Estimates for ideal, clean interfaces

Task: estimate the surrogate r²SCAN+rVV10 result for a film of tetragonal Nb3B2(110) on orthorhombic FeAl6(100).
Answer: interface separation energy 3.71 J/m2

Q: What does surrogate r²SCAN+rVV10 give for a film of hexagonal NbN(10-10) on hexagonal CrSb(10-10)?
A: The interface separation energy is 1.56 J/m2.

Task: estimate the surrogate r²SCAN+rVV10 result for a film of body-centered tetragonal In(110) on cation-ordered rock-salt Li3NbO4(110) (remark: this method failed a lab check: work of separation).
Answer: interface separation energy 0.51 J/m2

Task: estimate the surrogate r²SCAN+rVV10 result for Pnma NiGe(011) on P-6m2 MoC(10-10).
Answer: interface separation energy 2.69 J/m2

Task: estimate the surrogate r²SCAN+rVV10 result for Pm-3m ScRh3(110) on R-3m NaHoS2(10-14) (remark: this method failed a lab check: work of separation).
Answer: interface separation energy 1.77 J/m2

Q: What does surrogate r²SCAN+rVV10 give for a film of α-Cr2O3(01-12) on orthorhombic FeP2(010)?
A: The interface separation energy is 1.67 J/m2.

Task: estimate the surrogate r²SCAN+rVV10 result for a film of cubic HfRu(111) on cubic Ge(111) (remark: this method failed a lab check: work of separation).
Answer: interface separation energy 3.34 J/m2

Q: What does surrogate r²SCAN+rVV10 give for a film of SnSe(010) (Cmcm) on cubic CdTe(100)?
A: The interface separation energy is 0.39 J/m2.

Task: estimate the surrogate r²SCAN+rVV10 result for Fm-3m Rb2Se(111) on Fdd2 PtF4(100).
Answer: interface separation energy 1.87 J/m2

Task: estimate the surrogate r²SCAN+rVV10 result for F-43m ScNiBi(110) on P-3m1 BaMg2P2(0001).
Answer: interface separation energy 1.11 J/m2

Task: estimate the surrogate r²SCAN+rVV10 result for a film of delafossite PtCoO2(0001) on fcc Co(110).
Answer: interface separation energy 5.51 J/m2

Task: estimate the surrogate r²SCAN+rVV10 result for a film of hexagonal La10Si8O3(10-10) on hexagonal Cr2AlC(0001).
Answer: interface separation energy 3.1 J/m2